Approximate values from a learned model for materials that may not exist:

Q: What does ML-r2SCAN with HSE06 band edges give for c-BN(001) contacted by TiZn2 (remark: this method failed a lab check)?
A: The electron barrier height is 3.1 eV.

Task: estimate the ML-r2SCAN with HSE06 band edges result for GaN(0001) contacted by WGe2 (remark: this method failed a lab check).
Answer: electron barrier height 1.2 eV

Task: estimate the ML-r2SCAN with HSE06 band edges result for BAs(001) contacted by ZrB12 (remark: this method failed a lab check).
Answer: electron barrier height 1.1 eV

Task: estimate the ML-r2SCAN with HSE06 band edges result for Si(110) contacted by Mg2Y, with interfacial Ga (remark: this method failed a lab check).
Answer: electron barrier height 0.4 eV

Q: What does ML-r2SCAN with HSE06 band edges give for GaN(0001) contacted by Nb3Os (remark: this method failed a lab check)?
A: The electron barrier height is 0.7 eV.

Task: estimate the ML-r2SCAN with HSE06 band edges result for Hf2Pd on GaAs(110) (remark: this method failed a lab check).
Answer: electron barrier height 0.4 eV

Q: What does ML-r2SCAN with HSE06 band edges give for In2AsP(001) contacted by Cr3Ge (remark: this method failed a lab check)?
A: The electron barrier height is 0.0 eV.

Task: estimate the ML-r2SCAN with HSE06 band edges result for Ga2AsSb(110) contacted by La3Sn7 (remark: this method failed a lab check).
Answer: electron barrier height 0.1 eV

Task: estimate the ML-r2SCAN with HSE06 band edges result for RhAs on c-BN(110) (remark: this method failed a lab check).
Answer: electron barrier height 3.0 eV

Q: What does ML-r2SCAN with HSE06 band edges give for Ga2AsP(110) contacted by WRh3 (remark: this method failed a lab check)?
A: The electron barrier height is 1.0 eV.

Task: estimate the ML-r2SCAN with HSE06 band edges result for Si(110) contacted by ErPt3 (remark: this method failed a lab check; 4f levels left out).
Answer: electron barrier height 0.6 eV

Task: estimate the ML-r2SCAN with HSE06 band edges result for Si(001) contacted by HfMo2, with interfacial In (remark: this method failed a lab check).
Answer: electron barrier height 0.4 eV

Q: What does ML-r2SCAN with HSE06 band edges give for Cd2SeTe(110) contacted by YIn (remark: this method failed a lab check)?
A: The electron barrier height is -0.4 eV.

Task: estimate the ML-r2SCAN with HSE06 band edges result for Hf5Ge3 on CdSe(0001) (remark: this method failed a lab check).
Answer: electron barrier height -0.6 eV

Q: What does ML-r2SCAN with HSE06 band edges give for α-Ga2O3(11-20) contacted by TiAl3 (remark: this method failed a lab check)?
A: The electron barrier height is 0.0 eV.

Q: What does ML-r2SCAN with HSE06 band edges give for Hf2Pd on GaP(110) (remark: this method failed a lab check)?
A: The electron barrier height is 1.0 eV.